Estimates from a network trained on simulations for materials that may not exist:

K4ZnBi2 [C2221] by ML-r2SCAN+rVV10 -> electron DOS mass m$_{de}$ 0.177 m_e